Learned estimates of DFT results for real and hypothetical materials (not first-principles results):

When amorphous Au87Ca13 oxynitride with 60% N is calculated with ML-r²SCAN+rVV10 (remark: a learned potential made the glass), the ΔE_f is -0.37 eV atom⁻¹.
When non-crystalline Co-Sn (21 at.% Sn, balance Co) is calculated with ML-DFT (r2SCAN) (remark: a learned potential made the glass), the ΔE_f is 0.17 eV atom⁻¹.
When amorphous Al42Si32Zr18Y8 oxide is calculated with ML-r²SCAN+rVV10 (remark: a learned potential made the glass), the ΔE_f is -3.25 eV atom⁻¹.
When Bi-Pb-Ti-O glass (cation ratio Bi:Pb:Ti = 66:24:10) is calculated with ML-r²SCAN+rVV10 (remark: a learned potential made the glass), the ΔE_f is -1.50 eV atom⁻¹.
We ran ML-r²SCAN+rVV10 on Ge-Te-Se-Sb glass (23 at.% Te, 22 at.% Se and 4 at.% Sb, balance Ge) (remark: a learned potential made the glass) and found that its ΔE_f is 0.00 eV atom⁻¹.
When Y2H3 glass (mass density 2.145 g cm⁻³) is calculated with ML-r²SCAN+rVV10 (remark: a learned potential made the glass), the ΔE_f is -0.84 eV atom⁻¹.
We ran ML-r²SCAN+rVV10 on La-Te-O glass (cation ratio La:Te = 69:31) (remark: a learned potential made the glass) and found that its ΔE_f is -2.86 eV atom⁻¹.
When Sc-Hf-O glass (cation ratio Sc:Hf = 60:40) is calculated with ML-r²SCAN+rVV10 (remark: a learned potential made the glass), the ΔE_f is -3.77 eV atom⁻¹.
When Al-Sn-O glass (cation ratio Al:Sn = 69:31) is calculated with ML-r²SCAN+rVV10 (remark: a learned potential made the glass), the ΔE_f is -2.67 eV atom⁻¹.
When amorphous Sb36Ga6Te58 is calculated with ML-r²SCAN+rVV10 (remark: a learned potential made the glass), the ΔE_f is -0.03 eV atom⁻¹.
We ran ML-DFT (r2SCAN) on amorphous Fe58Co32Ba10 (remark: a learned potential made the glass) and found that its ΔE_f is 0.14 eV atom⁻¹.
We ran ML-r²SCAN+rVV10 on Al-Si-Ta-O glass (cation ratio Al:Si:Ta = 40:38:22) (remark: a learned potential made the glass) and found that its ΔE_f is -3.03 eV atom⁻¹.